Compound  Method  Valence offset (film less substrate) [eV]
tetragonal BaTe$_2$ (101)/trigonal Cs$_2$PtC$_2$ (10$\bar{1}$0), lattice match 2  ML-r2SCAN+rVV10 with HSE06 band edges  -0.54
C2/c SrGeO3(10-1) on P2/c InNbO4(11-1)  ML-r2SCAN+rVV10 with HSE06 band edges  -0.45
tetragonal Zr$_3$GeO$_8$ (001)/rhombohedral RbLaSe$_2$ (0001)  ML-r2SCAN+rVV10 with HSE06 band edges  -4.96
orthorhombic PbCl$_2$ (001)/cubic Si (111), lattice match 2  ML-r2SCAN+rVV10 with HSE06 band edges  -2.95
cubic ZnSe$_2$ (110)/orthorhombic Sr$_2$PdO$_3$ (001), lattice match 2  ML-r2SCAN+rVV10 with HSE06 band edges  -0.14
monoclinic Y$_2$SiO$_5$ (10$\bar{1}$)/cubic ScF$_3$ (110)  ML-r2SCAN+rVV10 with HSE06 band edges  2.91
cubic Si (100)/cubic CaTe (100)  ML-r2SCAN+rVV10 with HSE06 band edges  0.81
rhombohedral AlF$_3$ (01$\bar{1}$2)/orthorhombic BaZnF$_4$ (010)  ML-r2SCAN+rVV10 with HSE06 band edges  -1.35
Fm-3m LiI(110) on F-43m YPtSb(110)  ML-r2SCAN+rVV10 with HSE06 band edges  -3.16
tetragonal Na$_3$PaF$_8$ (001)/trigonal SrMg$_2$As$_2$ (0001)  ML-r2SCAN+rVV10 with HSE06 band edges  -5.78
I4/mcm BaTe2(101) on P63/mmc BN(0001)  ML-r2SCAN+rVV10 with HSE06 band edges  2.58
cubic AlAs (100)/cubic PbSe (100)  ML-r2SCAN+rVV10 with HSE06 band edges  -0.22